Within ML-r2SCAN meta-GGA, lanthanum oxide [Ia-3] is found to have a mean linear thermal expansion at 300 K of 7.5 ppm/K.